Properties predicted by machine learning for known or invented materials.

tetragonal Hf2Si(211) on top of cubic BaO(100), fit 2 by ML-r2SCAN+rVV10 with HSE06 band edges (remark: this method failed a lab check) → φ_Bn 0.0 eV